Machine-learning estimates, not calculations

ML-estimated hybrid DFT (HSE06) predicts that F on O's site next to interstitial Co in HfO2 in Pca21 (remark: shallow levels aren't counted) has a (0/2-) charge transition level above the VBM of 5.3 eV. ML-estimated hybrid DFT (HSE06) predicts that the Ba_C–Mg_C pair in 3C-CSi in F-43m, cubic (remark: shallow levels aren't counted) has a (0/-) charge transition level above the VBM of 1.94 eV. estimated hybrid DFT (HSE06) predicts that Ge on Ga's site next to Y on Ga's site in wurtzite GaN in P63mc has an Eb (neutral pair from neutral constituents, isolated defects minus complex) of 0.06 eV. surrogate hybrid DFT (HSE06) gives the Sc_Mo–Y_Mo pair in molybdenite (MoS2) in P63/mmc, hexagonal an Eb (Sc_Mo (q = -1) + Y_Mo (q = -1) ⇌ (Sc_Mo-Y_Mo) (q = -2), isolated defects minus complex) of -0.2 eV. surrogate hybrid DFT (HSE06) predicts that the O_N–Ta_Si pair in N2OSi2 in Cmc21, orthorhombic has an Eb (neutral pair from neutral constituents, isolated defects minus complex) of 2.38 eV. ML-hybrid DFT (HSE06) gives the Al_Ga–Cu_Ga pair in zinc-blende AsGa in F-43m, cubic an Eb (Al_Ga (q = 0) + Cu_Ga (q = 0) ⇌ (Al_Ga-Cu_Ga) (q = 0), isolated defects minus complex) of 0 eV. ML-estimated hybrid DFT (HSE06) predicts that the B_Hf–Mn_Zr pair in ordered Hf0.5Zr0.5O2 in Pc, monoclinic (modeled as an ordered alloy) (remark: shallow levels aren't counted) has a (3+/2+) charge transition level above the VBM of 0.43 eV. ML-hybrid DFT (HSE06) predicts that the Cu_Al–Sc_Al pair in theta-Al2O3 (remark: shallow levels aren't counted) has a (0/-) charge transition level above the VBM of 1.57 eV. surrogate hybrid DFT (HSE06) predicts that Co migration by the interstitial mechanism in YF3 in Pnma (orthorhombic, charge +1) has a migration barrier of 1.32 eV. ML-estimated DFT (r2SCAN) predicts that diffusion of interstitial tungsten in zinc-blende SeZn (1+ charge state) has a migration barrier of 0.98 eV. surrogate hybrid DFT (HSE06) gives the Zn_Zr–V_Si pair in O4SiZr in I41/amd, tetragonal (remark: shallow levels aren't counted) a (2-/3-) charge transition level above the VBM of 2.92 eV. surrogate hybrid DFT (HSE06) predicts that Mo on Al's site next to interstitial N in wurtzite AlN in P63mc (remark: shallow levels aren't counted) has a (3+/2+) charge transition level above the VBM of 0.25 eV. ML-predicted hybrid DFT (HSE06) gives diffusion of interstitial silver in hexagonal La2O3 (neutral charge state) a migration barrier of 0.66 eV. ML-estimated hybrid DFT (HSE06) gives Sc on Si's site next to Zn on Si's site in diamond cubic Si in Fd-3m an Eb (Sc_Si (q = +1) + Zn_Si (q = 0) ⇌ (Sc_Si-Zn_Si) (q = +1), isolated defects minus complex) of 1.76 eV. ML-predicted hybrid DFT (HSE06) predicts that Be on Zn's site next to a vacancy of In in InGaZnO4 in P2/m (an ordered alloy) has an Eb (Fermi level in the middle of the gap, isolated defects minus complex) of 0.21 eV. estimated hybrid DFT (HSE06) gives the Ag_Si–C_Ge pair in zinc-blende Si0.5Ge0.5 in F-43m, cubic (modeled as an ordered alloy) an Eb (Ag_Si (q = -2) + C_Ge (q = 0) ⇌ (Ag_Si-C_Ge) (q = -2), isolated defects minus complex) of 0.75 eV.